# Predictions of a model fitted to DFT for real and hypothetical materials (not simulated directly)

With ML-r²SCAN, we obtain for Sr6Ag5SbO8 [R-3m] a formation energy from the elements of -1.92 eV/atom. With ML-r²SCAN, we obtain for Li9Pm6TlIn2Au3 [P21/m] a formation energy from the elements of -0.49 eV/atom. Calculations on La4Ga5Co [Pmmm] with ML-r²SCAN yield a formation energy from the elements of -0.59 eV/atom. With ML-r2SCAN+U, we obtain for Sc2MgO4 [P2_13] a formation energy from the elements of -3.58 eV/atom. Calculations on MnNiIr2 [P4/mmm] with ML-r²SCAN yield a formation energy from the elements of -0.20 eV/atom. With ML-r²SCAN, we obtain for Zn2Si6Ga5 [Pm-3] a formation energy from the elements of 0.07 eV/atom. Calculations on Li3Co6Cu3Te14 [Fd-3m] with ML-r²SCAN yield a formation energy from the elements of -0.28 eV/atom. Calculations on Y2Zn6CrGa3Fe14 [Cmmm] with ML-r²SCAN yield a formation energy from the elements of -0.06 eV/atom. Calculations on Mg2Pd5Au [I4/mmm] with ML-r²SCAN yield a formation energy from the elements of -0.51 eV/atom. Calculations on HMg2PtGe [I4mm] with ML-r²SCAN yield a formation energy from the elements of -0.44 eV/atom. Calculations on Ba6Ga5Bi [Immm] with ML-r²SCAN yield a formation energy from the elements of -0.52 eV/atom. Calculations on Ca7Al14Bi2Te14S17 [R-3m] with ML-r²SCAN yield a formation energy from the elements of -1.24 eV/atom.